{"formula": "AuAl₂(111)–monolayer PtS₂ interface", "xc": "ML-r2SCAN+rVV10", "unrelaxed work of separation [J/m²]": 1.14}
{"formula": "Ba₀.₅Pb₀.₅Zr₀.₅Ge₀.₅O₃/La₀.₅Y₀.₅Al₀.₅Sc₀.₅O₃ grown on SrTiO₃(001)", "xc": "an ML model of a dielectric-dependent hybrid + SOC", "remark": "this method failed a lab check", "hole barrier from the first layer into the second [eV]": 0.62}
{"formula": "Ca₂VO₄", "sg": "No. 55", "case": "(201) surface, from the bulk band edges", "xc": "ML-r2SCAN+U", "ionization potential [eV]": 3.85}
{"formula": "BaAl2Zn3P5", "sg": "P1", "case": "(101) surface", "xc": "ML-r2SCAN+rVV10", "surface energy [J/m²]": 0.77}
{"formula": "distrontium silicate (Sr₂SiO₄)", "sg": "No. 139", "xc": "ML-r2SCAN", "mean linear thermal expansion at 300 K [ppm/K]": 10.2}
{"formula": "AsTeBr", "sg": "No. 216", "xc": "ML-HSE06", "predicted band gap [eV]": 1.54}
{"formula": "two-layer Sn₃As₂Te₆", "xc": "ML-r2SCAN+rVV10", "remark": "this method failed a lab check", "work of separation [J/m²]": 0.348}
{"formula": "(PH₄)₂KCoF₆", "sg": "No. 225", "xc": "ML-r2SCAN+U", "predicted band gap [eV]": 3.50}
{"formula": "LaNbAlOx glass (La:Nb:Al = 63:26:11)", "xc": "ML-r2SCAN+rVV10", "remark": "a learned potential made the glass", "density [g/cm³]": 5.67}
{"formula": "TiMg₃Ga₂", "sg": "No. 123", "xc": "ML-r2SCAN", "formation energy [eV per atom]": -0.15}
{"formula": "Sr₃Ba/SiO₂", "xc": "ML-r2SCAN", "remark": "a learned potential made the glass; this method failed a lab check", "effective work function [eV]": 2.85}
{"formula": "Na₃Y₂CuSe₄S", "sg": "No. 1", "xc": "ML-r2SCAN and r2SCAN+rVV10", "electronic permittivity": 5.73}